Surrogate-model predictions

| Compound | Space group | Case | Method | Remark | Result |
|---|---|---|---|---|---|
| polar orthorhombic HfO2 | - | extra Na atom between lattice sites directly beside the C_O substitutional defect | estimated HSE06 | - | binding energy, neutral complex from neutral partners 3.14 eV |
| α-quartz GeO2 | P3121 | As on Ge's site next to Mo on Ge's site | ML-estimated HSE06 | shallow levels aren't counted | ε(+2/+1) above the valence band maximum 2.37 eV |
| crystalline InGaZnO4, with Ga and Zn ordered in rows | - | Nb at a site normally held by Zn with an interstitial H atom as its nearest neighbour | ML-estimated HSE06 | - | binding energy when E_F lies at the conduction band's bottom -0.17 eV |
| silicon | - | interstitial Si as a nearest neighbour of one N atom in an interstitial position | estimated HSE06 | - | pair binding energy at total charge -1 2.8 eV |